These calculated values have been blurred a little, so none is exact.

The interface separation energy that approximate r²SCAN+rVV10 assigns to a rhombohedral LiPb(11-20)/hexagonal Ru(0001) junction is 2.3 J m⁻².
Checked the approximate r²SCAN+rVV10 with HSE06 band edges VBO (Mo0.25W0.75Se2 relative to PtSSe) for monolayer PtSSe stacked on monolayer Mo0.25W0.75Se2 (remark: this method failed a lab check: barrier for holes) and got 0.04 eV.
Within approximate HSE06 hybrid DFT, the dopant energy difference (Si0.75Ge0.25 interior minus Si interior) for the Si0.75Ge0.25/Si(001) heterostructure with an interfacial Ge or Si atom replaced by Sn (at a coverage of 1.69 × 10¹⁴ atoms cm⁻²) (remark: the alloy is an ordered stand-in) comes to -0.02 eV.
In the approximate r²SCAN (VASP, relaxed) description of substitutional B on Si site 4, coordinated by 3 Ti, 1 Ge and 2 Si, in the amorphous layer at the Ti0.50(Si,Ge)0.50/Si0.5Ge0.5 interface (wide sample 9), the electron SBH shift is about -0.06 eV.
For In0.5625Al0.4375As0.875Sb0.125/In0.5625Al0.4375As0.5625P0.4375 on InP(001), the VBO (In0.5625Al0.4375As0.875Sb0.125 relative to In0.5625Al0.4375As0.5625P0.4375) expected from approximate HSE06 + spin-orbit coupling is about 0.5 eV.
Note on the CdMgS (Cd fraction 0.4375)/In0.1875Al0.6875Ga0.125P interface, coherently strained to (110)-oriented Ge: VBO (Cd0.4375Mg0.5625S relative to In0.1875Al0.6875Ga0.125P) with approximate HSE06 + spin-orbit coupling is -1.33 eV.
The approximate HSE06 + spin-orbit coupling value of the CBO (Al0.625Ga0.375Sb relative to GaSb) for GaSb/Al0.625Ga0.375Sb on Al0.875Ga0.125Sb(110) is about 0.21 eV.
For reference, the approximate HSE06 + spin-orbit coupling electron SBH shift for Ga substituting for Si in plane 4 (site 1, 4 Si neighbors) at the a-Ti0.50Si0.50/Si interface, sample 14 is 0.52 eV.
Within the approximate PBE0 approximation, the pair binding energy (Si(Hf)^0 + W(Hf)^+2 ⇌ (Si(Hf)–W(Hf))^+2, positive if bound) for Si on Hf's site next to W on Hf's site in HfZrO4 (Pc, an ordered alloy) takes the value about 0.56 eV.
Q: What is the approximate HSE06 + spin-orbit coupling CBO (AlN relative to Al0.3125Ga0.6875N) for the AlGaN (Al fraction 0.3125)/AlN interface, coherently strained to (0001)-oriented Al0.3125Ga0.6875N? A: about 0.92 eV.
At the approximate HSE06 + spin-orbit coupling level, the CBO (Al0.9375Ga0.0625As relative to In0.1875Ga0.8125As0.5P0.5) for In0.1875Ga0.8125As0.5P0.5/Al0.9375Ga0.0625As on GaAs(001) is about 0.1 eV.
Approximate LDA (VASP, on a learned potential's structure, mesh ang: 32) puts the GB segregation energy E_seg per defect for a Σ3(112) grain boundary in Ir with P at interstitial site 2 and C at interstitial site 3 at -1.33 eV.
According to approximate r2SCAN meta-GGA, the work of separation W_sep without relaxation for crystalline RuTa on amorphous ZrO2 (remark: a learned potential made the glass) equals 3.69 J m⁻².
The value we adopt for the approximate r2SCAN meta-GGA E(0/+1) - E_VBM of a nearest-neighbor Mg(Cu)–Zn(Cu) pair in Cu2O (Pn-3m) (remark: the host may rearrange around Mg_Cu–Zn_Cu(+1); the host may rearrange around Mg_Cu–Zn_Cu(0)) is 0.19 eV.
Estimated interface segregation energy with respect to a bulk-like site in Al0.5Ga0.5As for Ge in place of Al or Ga at the interface of Al0.5Ga0.5As on GaAs(001) (0.78×10¹⁴ per cm²) (approximate r2SCAN meta-GGA): 0.0 eV.
